Surrogate-model predictions

{"formula": "zinc-blende Si0.5Ge0.5", "case": "H_i-Au_Ge pair, ordered mixed crystal", "xc": "estimated DFT-HSE06", "remark": "shallow levels aren't counted", "ε(−/0) − E_v [eV]": 0.56}
{"formula": "cubic GaP", "case": "H_i-Si_P pair", "xc": "ML-DFT-HSE06", "remark": "shallow levels aren't counted", "ε(2−/0) − E_v [eV]": 1.93}
{"formula": "B4 ZnO", "case": "Cl_O-C_O pair", "xc": "estimated DFT-HSE06", "remark": "shallow levels aren't counted", "ε(0/+) − E_v [eV]": 1.62}
{"formula": "theta-Al2O3", "case": "Zn_Al-Si_Al pair", "xc": "ML-estimated DFT-HSE06", "remark": "shallow levels aren't counted", "ε(0/+) − E_v [eV]": 0.47}
{"formula": "rhombohedral LaAlO3", "case": "Cu_i-C_O pair", "xc": "ML-DFT-HSE06", "pair binding energy (C_O (q = +2) + Cu_i (q = +1) → (C_O–Cu_i) (q = +3), energy released on pairing) [eV]": 0.69}
{"formula": "N2 O1 Si2", "sg": "Cmc21", "case": "C_i migration, orthorhombic, net charge +4", "xc": "surrogate DFT-HSE06", "migration barrier [eV]": 1.84}
{"formula": "monoclinic HfO2", "sg": "P21/c", "case": "C_i-W_Hf pair", "xc": "estimated DFT-HSE06", "pair binding energy (W_Hf (q = +1) + C_i (q = +1) → (W_Hf–C_i) (q = +2), energy released on pairing) [eV]": 0.82}
{"formula": "ordered Hf0.5Zr0.5O2", "sg": "Pc", "case": "Zn_Zr-Mg_Hf pair, ordered mixed crystal", "xc": "surrogate DFT-HSE06", "pair binding energy (Mg_Hf (q = 0) + Zn_Zr (q = -1) → (Mg_Hf–Zn_Zr) (q = -1), energy released on pairing) [eV]": 1.2}
{"formula": "O2 Zr1", "sg": "P42/nmc", "case": "O-vacancy-assisted migration of O-site N, tetragonal, singly positive", "xc": "estimated DFT-r2SCAN", "migration barrier [eV]": 1.12}
{"formula": "rutile SnO2", "sg": "P42/mnm", "case": "Na_i-Zn_Sn pair", "xc": "estimated DFT-HSE06", "pair binding energy (E_F at midgap, energy released on pairing) [eV]": 1.4}
{"formula": "c-BN", "case": "Mo_B-Be_B pair", "xc": "surrogate DFT-HSE06", "pair binding energy (Be_B (q = -1) + Mo_B (q = +2) → (Be_B–Mo_B) (q = +1), energy released on pairing) [eV]": 1.5}
{"formula": "4H-SiC", "case": "Co_i-Ga_Si pair", "xc": "ML-predicted DFT-HSE06", "pair binding energy (neutral pair from neutral constituents, energy released on pairing) [eV]": 3.05}
{"formula": "zinc-blende CdTe", "sg": "F-43m", "case": "In_Cd-C_Te pair", "xc": "estimated DFT-HSE06", "pair binding energy (neutral pair from neutral constituents, energy released on pairing) [eV]": 1.46}
{"formula": "F3 Y1", "sg": "Pnma", "case": "Ge_i migration, orthorhombic, doubly negative", "xc": "surrogate DFT-r2SCAN", "migration barrier [eV]": 0.88}
{"formula": "rock-salt MgO", "case": "Ti_Mg-Ti_Mg pair", "xc": "surrogate DFT-HSE06", "remark": "shallow levels aren't counted", "ε(0/+) − E_v [eV]": 5.03}
{"formula": "diamond (C)", "case": "Li_i-F_i pair", "xc": "estimated DFT-HSE06", "pair binding energy (neutral pair from neutral constituents, energy released on pairing) [eV]": 6.61}
{"formula": "alpha-quartz SiO2", "sg": "P3221", "case": "K_Si-Ga_Si pair", "xc": "ML-estimated DFT-HSE06", "remark": "shallow levels aren't counted", "ε(3−/2−) − E_v [eV]": 4.22}
{"formula": "bixbyite In2O3", "sg": "Ia-3", "case": "Ca on In's site next to Mo on In's site", "xc": "ML-estimated DFT-HSE06", "pair binding energy (Ca_In (q = -1) + Mo_In (q = +3) → (Ca_In–Mo_In) (q = +2), energy released on pairing) [eV]": 1.37}
{"formula": "β-Si3N4", "sg": "P63/m", "case": "Na_Si-Mg_Si pair", "xc": "ML-DFT-HSE06", "pair binding energy (Mg_Si (q = -1) + Na_Si (q = -1) → (Mg_Si–Na_Si) (q = -2), energy released on pairing) [eV]": 0.59}
{"formula": "diamond cubic Si", "case": "Pd_Si-In_Si pair", "xc": "ML-DFT-HSE06", "pair binding energy (In_Si (q = -1) + Pd_Si (q = +1) → (In_Si–Pd_Si) (q = 0), energy released on pairing) [eV]": 0.99}
{"formula": "F1 O1 Y1", "sg": "R-3m", "case": "S_i migration, rhombohedral, doubly negative", "xc": "ML-estimated DFT-r2SCAN", "migration barrier [eV]": 1.56}
{"formula": "2H-WSe2", "case": "Zn_W-La_W pair", "xc": "estimated DFT-HSE06", "pair binding energy (La_W (q = -1) + Zn_W (q = -2) → (La_W–Zn_W) (q = -3), energy released on pairing) [eV]": 0.11}
{"formula": "O3 Sr1 Ti1", "sg": "I4/mcm", "case": "Mo_i migration, tetragonal, triply positive", "xc": "ML-DFT-r2SCAN", "migration barrier [eV]": 2.4}
{"formula": "tungstenite (WS2)", "sg": "P63/mmc", "case": "Na_i-Se_S pair", "xc": "ML-DFT-HSE06", "pair binding energy (neutral pair from neutral constituents, energy released on pairing) [eV]": -0.08}
{"formula": "wurtzite AlN", "sg": "P63mc", "case": "Mg on Al's site next to interstitial Li", "xc": "ML-predicted DFT-HSE06", "pair binding energy (Mg_Al (q = -1) + Li_i (q = +1) → (Mg_Al–Li_i) (q = 0), energy released on pairing) [eV]": 0.81}
{"formula": "wurtzite GaN", "sg": "P63mc", "case": "Ge on Ga's site next to P on Ga's site", "xc": "estimated DFT-HSE06", "pair binding energy (Ge_Ga (q = +1) + P_Ga (q = +2) → (Ge_Ga–P_Ga) (q = +3), energy released on pairing) [eV]": -0.94}
{"formula": "SnO", "sg": "P4/nmm", "case": "S migration by the vacancy mechanism, tetragonal, on O's site, paired with a vacancy of O, charge 0", "xc": "ML-predicted DFT-r2SCAN", "migration barrier [eV]": 1.96}
{"formula": "monoclinic Ga2O3", "case": "N_i-F_O pair", "xc": "ML-DFT-HSE06", "pair binding energy (F_O (q = +1) + N_i (q = 0) → (F_O–N_i) (q = +1), energy released on pairing) [eV]": 0.13}
{"formula": "Ge1 O2", "sg": "P3121", "case": "O-vacancy-assisted migration of O-site C, α-quartz, net charge 0", "xc": "ML-estimated DFT-r2SCAN", "migration barrier [eV]": 3.03}
{"formula": "ceria (CeO2)", "sg": "Fm-3m", "case": "V_Ce-K_Ce pair", "xc": "ML-predicted DFT-HSE06", "remark": "shallow levels aren't counted", "ε(7−/5−) − E_v [eV]": 2.23}
{"formula": "ZnTe", "sg": "F-43m", "case": "Ga on Zn's site next to interstitial K", "xc": "surrogate DFT-HSE06", "pair binding energy (neutral pair from neutral constituents, energy released on pairing) [eV]": 0.91}
{"formula": "Ge", "sg": "Fd-3m", "case": "Ge-vacancy-assisted migration of Ge-site C, diamond-cubic, singly positive", "xc": "ML-predicted DFT-HSE06", "migration barrier [eV]": 2.28}